# Machine-learning estimates for possibly hypothetical materials (not simulated directly)

When a-Zr0.43Co0.25Ti0.21Ta0.11 is calculated with ML-r2SCAN (remark: a learned potential made the glass), the energy of formation from the elements is 0.00 eV atom⁻¹.
We ran ML-r²SCAN+rVV10 on non-crystalline Al0.52B0.18Ca0.18Si0.12O1.47 (remark: a learned potential made the glass) and found that its energy of formation from the elements is -3.11 eV atom⁻¹.
When non-crystalline Lu0.42Ti0.25Bi0.22Pb0.11O1.57 is calculated with ML-r²SCAN+rVV10 (remark: a learned potential made the glass), the energy of formation from the elements is -2.93 eV atom⁻¹.
We ran ML-r²SCAN+rVV10 on non-crystalline Bi0.09Te0.91 (remark: a learned potential made the glass) and found that its energy of formation from the elements is 0.08 eV atom⁻¹.
When non-crystalline Zr0.66Ge0.29In0.05O1.975 is calculated with ML-r²SCAN+rVV10 (remark: a learned potential made the glass), the energy of formation from the elements is -3.02 eV atom⁻¹.
We ran ML-r²SCAN+rVV10 on non-crystalline Ti0.86Bi0.14O1.93 (remark: a learned potential made the glass) and found that its energy of formation from the elements is -3.08 eV atom⁻¹.
We ran ML-r²SCAN+rVV10 on non-crystalline La0.45Al0.32Hf0.23O1.615 (remark: a learned potential made the glass) and found that its energy of formation from the elements is -3.61 eV atom⁻¹.
When non-crystalline Si0.65P0.21Mg0.08Al0.06O1.995 is calculated with ML-r²SCAN+rVV10 (remark: a learned potential made the glass), the energy of formation from the elements is -2.83 eV atom⁻¹.
When a-Co0.91Ta0.09 is calculated with ML-r2SCAN (remark: a learned potential made the glass), the energy of formation from the elements is 0.08 eV atom⁻¹.
We ran ML-r²SCAN+rVV10 on amorphous Hf75Zr10Ti9Si6 oxide (remark: a learned potential made the glass) and found that its energy of formation from the elements is -3.64 eV atom⁻¹.
When amorphous Ni57Ti22H10N11 at 1.980 g/cm³ is calculated with ML-r²SCAN+rVV10 (remark: a learned potential made the glass), the energy of formation from the elements is -0.34 eV atom⁻¹.
When non-crystalline Hf0.06B0.12C0.82 is calculated with ML-r2SCAN (remark: a learned potential made the glass), the energy of formation from the elements is 0.19 eV atom⁻¹.
We ran ML-r2SCAN on a-Mn0.56Ta0.17Nb0.05P0.22 (remark: a learned potential made the glass) and found that its energy of formation from the elements is -0.23 eV atom⁻¹.
When a-Fe0.81Si0.04P0.15 is calculated with ML-r2SCAN (remark: a learned potential made the glass), the energy of formation from the elements is -0.09 eV atom⁻¹.
When SiO2–WO3–B2O3 glass (57.3 mol% SiO2, 30.3 mol% WO3, 12.4 mol% B2O3) is calculated with ML-r²SCAN+rVV10 (remark: a learned potential made the glass), the energy of formation from the elements is -2.59 eV atom⁻¹.
When non-crystalline silicon zirconium tantalum magnesium oxynitride (Zr/(Si+Zr+Ta+Mg) = 0.07, Ta/(Si+Zr+Ta+Mg) = 0.06, Mg/(Si+Zr+Ta+Mg) = 0.03, N/(N+O) = 0.28) is calculated with ML-r²SCAN+rVV10 (remark: a learned potential made the glass), the energy of formation from the elements is -2.40 eV atom⁻¹.
When non-crystalline silicon strontium lanthanum oxynitride (Sr/(Si+Sr+La) = 0.33, La/(Si+Sr+La) = 0.24, N/(N+O) = 0.16) is calculated with ML-r²SCAN+rVV10 (remark: a learned potential made the glass), the energy of formation from the elements is -3.02 eV atom⁻¹.
We ran ML-r²SCAN+rVV10 on non-crystalline zirconium lanthanum oxynitride (La/(Zr+La) = 0.32, N/(N+O) = 0.5) (remark: a learned potential made the glass) and found that its energy of formation from the elements is -2.64 eV atom⁻¹.
When amorphous Zr36Li32Hf32 oxide is calculated with ML-r²SCAN+rVV10 (remark: a learned potential made the glass), the energy of formation from the elements is -3.43 eV atom⁻¹.
We ran ML-r²SCAN+rVV10 on a-Ta0.46Bi0.26Sb0.28 (remark: a learned potential made the glass) and found that its energy of formation from the elements is 0.14 eV atom⁻¹.
We ran ML-r²SCAN+rVV10 on non-crystalline Ga0.57La0.43O1.5 (remark: a learned potential made the glass) and found that its energy of formation from the elements is -2.80 eV atom⁻¹.
We ran ML-r²SCAN+rVV10 on non-crystalline B0.39Ge0.33Na0.28O1.385 (remark: a learned potential made the glass) and found that its energy of formation from the elements is -2.15 eV atom⁻¹.
When amorphous Si84La16 oxynitride with 8% N is calculated with ML-r²SCAN+rVV10 (remark: a learned potential made the glass), the energy of formation from the elements is -2.92 eV atom⁻¹.
We ran ML-r²SCAN+rVV10 on non-crystalline Ge0.82Si0.18O2 (remark: a learned potential made the glass) and found that its energy of formation from the elements is -1.94 eV atom⁻¹.